Surrogate-model predictions:

Within ML-r2SCAN+rVV10, monoclinic Sc₂Si₂O₇ (010)/rhombohedral Ba₃W₂O₉ (011̄2) (remark: this method failed a lab check) is found to have a work of separation of 1.1 J/m².
Within ML-r2SCAN+rVV10, orthorhombic Gd₃NbO₇ (100)/cubic Na₃OCl (110) (remark: this method failed a lab check) is found to have a work of separation of 1.9 J/m².
Within ML-r2SCAN+rVV10, trigonal Ge₂As₂Te₅ (0001)/hexagonal ZnO (0001)A, lattice match 3 (remark: this method failed a lab check) is found to have a work of separation of 0.8 J/m².
Within ML-r2SCAN+rVV10, cubic YB₆ (110)/monoclinic AlNbO₄ (110) (remark: this method failed a lab check) is found to have a work of separation of 1.6 J/m².
Within ML-r2SCAN+rVV10, P-3m1 Ti2O(0001) on Fd-3m Ge(100), fit 4 (remark: this method failed a lab check) is found to have a work of separation of 3.4 J/m².
Within ML-r2SCAN+rVV10, orthorhombic LaGaO₃ (100)/cubic LiAlSi (110) (remark: this method failed a lab check) is found to have a work of separation of 1.8 J/m².
tetragonal Cr₅B₃ (112)/monoclinic Ta₂O₅ (111) was studied in ML-r2SCAN+rVV10 (remark: this method failed a lab check), where its work of separation equals 2.5 J/m².
Within ML-r2SCAN+rVV10, cubic TaIr₃ (111)/orthorhombic BaSiO₃ (001) (remark: this method failed a lab check) is found to have a work of separation of 1.1 J/m².
Within ML-r2SCAN+rVV10, tetragonal RuO₂ (100)/cubic LuPd (110) (remark: this method failed a lab check) is found to have a work of separation of 4.3 J/m².
cubic LiGa (100)/cubic KF (100), lattice match 2 was studied in ML-r2SCAN+rVV10 (remark: this method failed a lab check), where its work of separation equals 0.4 J/m².
P21/m MoTe2(001) on P-3m1 Mg3Nb6O11(11-20) was studied in ML-r2SCAN+rVV10 (remark: this method failed a lab check), where its work of separation equals 0.9 J/m².
orthorhombic HfTe₅ (010)/monoclinic CaTiSiO₅ (100) was studied in ML-r2SCAN+rVV10 (remark: this method failed a lab check), where its work of separation equals 0.3 J/m².
Within ML-r2SCAN+rVV10, Fm-3m Pd(111) on F-43m BAs(111)B (remark: this method failed a lab check) is found to have a work of separation of 3.0 J/m².
Within ML-r2SCAN+rVV10, orthorhombic BaSiO₃ (001)/tetragonal CuGaS₂ (101) (remark: this method failed a lab check) is found to have a work of separation of 0.7 J/m².
cubic Pb (110)/tetragonal CuBSe₂ (110) was studied in ML-r2SCAN+rVV10 (remark: this method failed a lab check), where its work of separation equals 0.4 J/m².
tetragonal NbIr (110)/orthorhombic InS (010) was studied in ML-r2SCAN+rVV10 (remark: this method failed a lab check), where its work of separation equals 3.0 J/m².